Approximate values from a learned model for materials that may not exist

compound & space group & case & theory & remark & result \\
\hline
Ba3AlO4F & I4/mcm & (101) surface & ML-r2SCAN & - & γ$_{surf}$ 0.76 J m-2 \\
amorphous hafnium aluminum silicon oxynitride (Hf$_{0.45}$Al$_{0.35}$Si$_{0.2}$O$_{1.564}$N$_{0.174}$) & - & - & ML-r²SCAN with HSE06's shift & a learned potential made the glass; this method failed a lab check & estimated optical band gap (Tauc) 4.89 eV \\
monolayer ZrSe2 on Zr(10-10) & - & - & ML-r²SCAN+rVV10 & - & energy per unit area to separate the interface into unrelaxed slabs 2.46 J m-2 \\
MoB (112) (α-MoB structure)–Re (0001) interface & - & - & ML-r²SCAN+rVV10 & this method failed a lab check & W$_{sep}$ 5.05 J m-2 \\
tetragonal Zr$_3$Sc$_4$Ti$_3$Si$_3$Ge$_2$ & I4mm, no. 107 & - & ML-r²SCAN+rVV10 & - & bulk modulus K 111 GPa \\
LuGaTe3 & Pnma & neutral Te vacancy, Te-rich & ML-HSE06+D3 & - & E$_{form}$ 2.19 eV \\
CdTe$_{0.6875}$Se$_{0.3125}$–InAs heterointerface, pseudomorphic on GaSb(001) & - & - & ML-HSE06+SOC & this method failed a lab check & conduction band lineup (InAs measured from CdSe$_{0.3125}$Te$_{0.6875}$) -0.70 eV \\
Cd$_{0.875}$Zn$_{0.125}$Se–AlP$_{0.125}$As$_{0.875}$ heterointerface, pseudomorphic on InP(001) & - & - & ML-HSE06+SOC & this method failed a lab check & conduction band lineup (AlAs$_{0.875}$P$_{0.125}$ measured from Zn$_{0.125}$Cd$_{0.875}$Se) 0.69 eV \\
film of a-MgSnO$_3$ on WS$_2$ monolayer & - & - & ML-r²SCAN with hybrid band edges & a learned potential made the glass; this method failed a lab check & conduction-band offset ΔE$_c$ (MgSnO$_3$ minus WS$_2$) -0.09 eV \\
(10$\bar{1}$2) hexagonal CaCr$_6$Ge$_6$ surface & P6/mmm, no. 191 & - & ML-r2SCAN & - & vacuum work function 3.99 eV \\
triclinic ThMoWO$_6$ & P1, no. 1 & - & ML-r2SCAN & - & modulus of rigidity 68 GPa \\
cubic Cs$_2$TlYbF$_6$ & Fm$\bar{3}$m, no. 225 & - & ML-r2SCAN & - & bulk modulus K 42.1 GPa \\